Learned estimates of DFT results.

crystalline Ta3Ir–amorphous HfSiO4 interface / ML-r2SCAN (remark: a learned potential made the glass) / ideal work of separation with unrelaxed surfaces: 2.46 J m⁻²
Be3Ir–amorphous Al2O3 interface, with 4.5 interfacial O atoms per nm² / ML-r2SCAN (remark: a learned potential made the glass) / ideal work of separation with unrelaxed surfaces: 3.38 J m⁻²
AuMn–amorphous Al2O3 interface, with 2 interfacial O atoms per nm² / ML-r2SCAN (remark: a learned potential made the glass) / ideal work of separation with unrelaxed surfaces: 1.61 J m⁻²
Sc3Ru–amorphous Al2O3 interface / ML-r2SCAN (remark: a learned potential made the glass) / ideal work of separation with unrelaxed surfaces: 3.65 J m⁻²
largely disordered TaZn–amorphous HfO2 interface / ML-r2SCAN (remark: a learned potential made the glass) / ideal work of separation with unrelaxed surfaces: 2.88 J m⁻²
AgTi–amorphous ZrO2 interface, with 7 interfacial O atoms per nm² / ML-r2SCAN (remark: a learned potential made the glass) / ideal work of separation with unrelaxed surfaces: 3.90 J m⁻²
crystalline NbRu–amorphous Al2O3 interface, with 2 interfacial O atoms per nm² / ML-r2SCAN (remark: a learned potential made the glass) / ideal work of separation with unrelaxed surfaces: 2.72 J m⁻²
crystalline ScWN2–amorphous ZrO2 interface / ML-r2SCAN (remark: a learned potential made the glass) / ideal work of separation with unrelaxed surfaces: 2.60 J m⁻²
BiHf–amorphous ZrO2 interface / ML-r2SCAN (remark: a learned potential made the glass) / ideal work of separation with unrelaxed surfaces: 1.83 J m⁻²
crystalline WZr–amorphous SiO2 interface / ML-r2SCAN (remark: a learned potential made the glass) / ideal work of separation with unrelaxed surfaces: 3.05 J m⁻²
crystalline Hf3Pd–amorphous ZrO2 interface / ML-r2SCAN (remark: a learned potential made the glass) / ideal work of separation with unrelaxed surfaces: 4.53 J m⁻²
Ru3Hf–amorphous ZrO2 interface / ML-r2SCAN (remark: a learned potential made the glass) / ideal work of separation with unrelaxed surfaces: 3.05 J m⁻²